Estimated by a model fitted to DFT

| crystal | theory | remark | result |
|---|---|---|---|
| ruthenium monosilicide (110) [P2₁3] grown on Na₄OI₂(001) [I4/mmm] | ML-estimated r2SCAN+rVV10 | - | work of separation per unit area 0.4 J/m^2 |
| silver(110) [Fm3̄m] grown on V₃B₄(110) [Immm] | ML-estimated r2SCAN+rVV10 | - | work of separation per unit area 2.5 J/m^2 |
| ruthenium aluminide (110) [Pm3̄m] grown on Cu₂ZnSiTe₄(110) [I4̄2m] | ML-estimated r2SCAN+rVV10 | this method failed a lab check: work of separation | work of separation per unit area 1.35 J/m^2 |
| Pm-3n V3Sb(110) on P-3m1 SiTe2(10-10) | ML-estimated r2SCAN+rVV10 | - | work of separation per unit area 3.94 J/m^2 |
| magnesium bismuthate (110) [P4₂/mnm] grown on SrTiN₂(001) [P4/nmm] | ML-estimated r2SCAN+rVV10 | - | work of separation per unit area 1.92 J/m^2 |
| YCuS₂(100) [Pnma] grown on titanium dioxide (100) [P4₂/mnm] | ML-estimated r2SCAN+rVV10 | - | work of separation per unit area 0.83 J/m^2 |
| aluminum(111)/rock salt-type zirconium carbide (110) interface | ML-estimated r2SCAN+rVV10 | this method has passed no lab check, and failed one on pairs that react | interface separation energy 3.78 J/m^2 |
| I4/mmm NbGa3(001) on Fm-3m LiF(100) | ML-estimated r2SCAN+rVV10 | this method failed a lab check: work of separation | work of separation per unit area 0.75 J/m^2 |
| dysprosium oxytelluride (103) [I4/mmm] grown on silicon(110) [Fd3̄m] | ML-estimated r2SCAN+rVV10 | - | work of separation per unit area 1.47 J/m^2 |
| CoPt(101) [P4/mmm] grown on Ta₆S(001) [C2/c] | ML-estimated r2SCAN+rVV10 | - | work of separation per unit area 4.25 J/m^2 |
| gallium(100) [Cmce] grown on SrCaSi(100) [Pnma] | ML-estimated r2SCAN+rVV10 | this method failed a lab check: work of separation | work of separation per unit area 1.42 J/m^2 |
| pentatantalum trisilicide (110) [I4/mcm] grown on zirconium monosilicide (001) [Cmcm] | ML-estimated r2SCAN+rVV10 | - | work of separation per unit area 4.38 J/m^2 |
| Nb₃B₄(101) [Immm] grown on lanthanum(0001) [P6₃/mmc] | ML-estimated r2SCAN+rVV10 | - | work of separation per unit area 3.15 J/m^2 |
| terbium(0001) [P6₃/mmc] grown on RbYS₂(101̄1) [R3̄m] | ML-estimated r2SCAN+rVV10 | this method failed a lab check: work of separation | work of separation per unit area 0.93 J/m^2 |
| Pm-3m LaSn3(110) on Pm-3m CsPbCl3(110) | ML-estimated r2SCAN+rVV10 | this method failed a lab check: work of separation | work of separation per unit area 0.68 J/m^2 |
| RuAl₂(001) [Fddd] grown on indium monoselenide (0001) [P6₃/mmc] | ML-estimated r2SCAN+rVV10 | - | work of separation per unit area 0.6 J/m^2 |